Neural-network predictions for real and hypothetical materials

Compound & Symmetry & System & Functional & Remark & Result \\
\hline
Mg-Ti-Ga compound Mg$_8$TiGa$_2$ & C2/m & - & ML-DFT-r2SCAN & - & enthalpy of formation -0.04 eV per atom \\
YBiO3 & Pnma & - & ML-DFT-r2SCAN & - & total (electronic + ionic) dielectric constant 28.3 \\
CoPd$_2$As$_2$ (cobalt palladium arsenide) & P4/mmm & As–Pd antisite pair, charge: 0 & ML-DFT-r2SCAN & - & close anti-site pair energy 1.77 eV \\
copper (001)/strontium fluoride (110) (fluorite type) interface & - & - & ML-r2SCAN+rVV10 with HSE06 band edges & - & Schottky barrier Φ$_n$ 3.85 eV \\
B in Co at 750 K & - & - & ML-DFT-r2SCAN & - & free energy change per solute atom on segregation from the bulk to grain boundaries -1.44 eV \\
Na$_3$Tl$_3$SnO$_8$ (sodium thallium tin oxide) & R$\bar{3}$m & In$_{\mathrm{Sn}}$ & ML-DFT-HSE06 & further charges may be stable & (0/−) level relative to the valence band maximum 0.69 eV \\
In in Ni at 650 K & - & - & ML-DFT-r2SCAN & - & free energy change per solute atom on segregation from the bulk to grain boundaries -0.73 eV \\
YCr$_2$InS$_2$O$_{12}$ & P$\bar{3}$1c & - & ML-r2SCAN+U & - & effective mass (holes) 10.1 mₑ \\